Surrogate-model predictions for materials that may not exist (not first-principles results)

Calculations on Ba2Cu(HSeO3)2(SeO3)2 [P-1] with ML-r²SCAN yield a distance to the next conduction band of its spin of 1.64 eV.
Calculations on Au2 Ni1 O6 Ti1 [C2/c] with ML-r2SCAN+U yield a distance to the next conduction band of its spin of 0.06 eV.
Calculations on KNiPO4 (potassium nickel phosphate) [P2_1] with ML-r²SCAN yield a distance to the next conduction band of its spin of 0.01 eV.
With ML-r2SCAN+rVV10, we obtain for Br12 Ca1 Os1 Rb2 Y1 [P-1] a distance to the next conduction band of its spin of 0.07 eV.
Calculations on Gd(HF2)F2 [Cmcm] with ML-r²SCAN yield a distance to the next conduction band of its spin of 0.00 eV.
With ML-r2SCAN+U, we obtain for Ba1 Ni1 O2 [P3_121] a distance to the next conduction band of its spin of 0.02 eV.
Calculations on NaRhMnO4 [Imma] with ML-r²SCAN yield a distance to the next conduction band of its spin of 0.09 eV.
With ML-r2SCAN+U, we obtain for Sr6AlCr3O14 [C2] a distance to the next conduction band of its spin of 0.04 eV.
Calculations on GaRhMoO6 [P42nm] with ML-r2SCAN+U yield a distance to the next conduction band of its spin of 0.14 eV.
Calculations on Ag2 Li2 Pu1 S4 [C2/m] with ML-r²SCAN yield a distance to the next conduction band of its spin of 0.05 eV.
Calculations on Na2MnV3(PO4)6 [P1] with ML-r2SCAN+U yield a distance to the next conduction band of its spin of 0.05 eV.
Calculations on SnV2(As2O7)2 [P1] with ML-r2SCAN+U yield a distance to the next conduction band of its spin of 0.14 eV.
Calculations on Ca2 Fe10 Mg3 O40 P10 [Pc] with ML-r2SCAN+U yield a distance to the next conduction band of its spin of 0.02 eV.
Calculations on Mg2Mn3Fe(HfO4)6 [P1] with ML-r2SCAN+U yield a distance to the next conduction band of its spin of 0.23 eV.
Calculations on Li4MnNbO6 [C2] with ML-r2SCAN+U yield a distance to the next conduction band of its spin of 1.37 eV.
Calculations on AlCr2MoW2F18 [Pc] with ML-r2SCAN+U yield a distance to the next conduction band of its spin of 0.03 eV.
Calculations on Mo3 O8 Sr2 [P-1] with ML-r2SCAN+U yield a distance to the next conduction band of its spin of 0.09 eV.
With ML-r2SCAN+U, we obtain for Ba1 F14 In1 Mn2 Pb1 Tl1 [I4/m] a distance to the next conduction band of its spin of 0.09 eV.
With ML-r2SCAN+U, we obtain for Ba1 Co2 F6 [P-31m] a distance to the next conduction band of its spin of 0.02 eV.
With ML-r2SCAN+U, we obtain for F12 Mn1 Pb1 Rb4 [C2/m] a distance to the next conduction band of its spin of 0.11 eV.
Calculations on VMoPb2F13 [C2/m] with ML-r2SCAN+U yield a distance to the next conduction band of its spin of 0.88 eV.
Calculations on KCuUS3 [Cmcm] with ML-r2SCAN+rVV10 yield a distance to the next conduction band of its spin of 0.03 eV.
With ML-r2SCAN+U, we obtain for F11 La1 Mo2 [Ibam] a distance to the next conduction band of its spin of 0.03 eV.
With ML-r2SCAN+rVV10, we obtain for Br8 Hg1 Re1 Tl2 [P-1] a distance to the next conduction band of its spin of 0.04 eV.
Calculations on Mn2H2Br6N [Pma2] with ML-r2SCAN+U+rVV10 yield a distance to the next conduction band of its spin of 0.03 eV.
With ML-r²SCAN, we obtain for Ca2FeH6 (dicalcium iron hexahydride) [Fm-3m] a distance to the next conduction band of its spin of 0.49 eV.
With ML-r2SCAN+U, we obtain for Cu2 Mg3 O24 Se6 Sn1 [P1] a distance to the next conduction band of its spin of 1.74 eV.
Calculations on Ca1 Fe1 Ge4 Na1 O12 Zn1 [C2] with ML-r2SCAN+U yield a distance to the next conduction band of its spin of 0.01 eV.
With ML-r2SCAN+U, we obtain for CaTi4Mn2WO12 [P1] a distance to the next conduction band of its spin of 0.05 eV.
Calculations on Nb2 Ni1 O10 Te2 [P-1] with ML-r2SCAN+U yield a distance to the next conduction band of its spin of 0.06 eV.
With ML-r²SCAN, we obtain for H6NpO6 [R-3] a distance to the next conduction band of its spin of 0.02 eV.
Calculations on Cl6 Li1 Na2 U1 [R3] with ML-r2SCAN+U yield a distance to the next conduction band of its spin of 0.02 eV.